Estimates from a network trained on simulations for materials that may not exist.

* (010) monoclinic Cd2TeS surface in Cm: ML-r²SCAN E_surf 0.31 J m⁻²
* amorphous Si44Al39Ta9Y8 oxide: ML-r²SCAN (remark: a learned potential made the glass) ΔE_form -3.05 eV atom⁻¹
* rhombohedral Cu2Mg11Zn15Te27 in R3m: ML-r²SCAN high-frequency dielectric constant ε∞ 6.73
* monoclinic Gd7LaMo12O48 in Cm: ML-HSE06 estimated energy gap 5.16 eV